Na6Ag9As5Br10F30 (#4) was studied in ML-r2SCAN, where its V/N equals 18.1 Å3/atom.
CsMo6V2O24(NO2) (R3) was studied in ML-r²SCAN+U, where its V/N equals 15.3 Å3/atom.